Sn-doped Ag at 850 K by ML-r²SCAN → intergranular segregation free energy -0.1 eV
Ba-doped Al at 400 K by ML-r²SCAN → intergranular segregation free energy -2.3 eV
N-doped W at 900 K by ML-r²SCAN → intergranular segregation free energy -2.8 eV
C-doped Al at 800 K by ML-r²SCAN → intergranular segregation free energy -0.5 eV